Surrogate-model predictions

* Im-3m Li(100)/Fm-3m Cu(100) stack: ML-predicted r2SCAN+rVV10 ideal work of separation 2.09 J/m^2
* R-3c Al2O3(0001)/P4/nmm LaSF(001) stack: ML-predicted r2SCAN+rVV10 ideal work of separation 1.13 J/m^2
* Fm-3m AcH2(111)/P6_3/m Nb3Te4(10-10) stack: ML-predicted r2SCAN+rVV10 ideal work of separation 1.31 J/m^2
* P6_3/mmc Ti3Al(10-10)/P-6m2 NbN(10-10) stack: ML-predicted r2SCAN+rVV10 ideal work of separation 3.94 J/m^2